Compound  Symmetry  Case  Theory  Remark  Result
sodium palladium bromide NaPdBr4  P21/c  -  ML-r2SCAN+rVV10  -  CBM effective mass 1.74 m₀
MgGa2O4  Imma  Cr on Ga's site  ML-hybrid DFT (HSE06)  further charges may be stable  trap level E_t − E_v (0/-1) 4.70 eV
lanthanum bismuth aluminum oxide La2BiAlO7  Imma  -  ML-DFT (r2SCAN)  -  m_h* 1.83 m₀
In2AsP(001)/NbRh interface  -  -  ML-r2SCAN with HSE06 band edges  this method failed a lab check  n-type barrier height -0.02 eV
Cd2Si2AsP3  C2  point defect Al_Si  ML-hybrid DFT (HSE06)  further charges may be stable  trap level E_t − E_v (+1/0) 0.03 eV
SnSe2 monolayer contacted by NiSi2(111)  -  -  ML-r2SCAN+rVV10 with HSE06 band edges  this method failed a lab check  n-type barrier height 0.02 eV
melt-quenched amorphous As20Si5Te72Se3  -  -  ML-r2SCAN+D3  a learned potential made the glass  predicted band gap (tail states excluded) 0.99 eV
stack with a mixed oxide of gallium (75%) and praseodymium (25%) between amorphous SiO2 and amorphous HfO2  -  -  ML-DFT (r2SCAN)  a learned potential made the glass; this method failed a lab check; the HfO2 is largely crystalline  threshold-voltage change (ΔV_TH) -0.135 V